{"compound": "ZrHf2O6(10-1)", "space_group": "No. 14", "method": "ML-r2SCAN", "surface energy γ [J m⁻²]": 1.45}
{"compound": "Au6SnZn2Ca24(210)", "space_group": "No. 6", "method": "ML-r2SCAN", "surface energy γ [J m⁻²]": 0.60}
{"compound": "Al4Hf2C5(10-10)", "space_group": "No. 166", "method": "ML-r2SCAN", "surface energy γ [J m⁻²]": 2.17}
{"compound": "ZrSb(130)", "space_group": "No. 63", "method": "ML-r2SCAN", "surface energy γ [J m⁻²]": 0.99}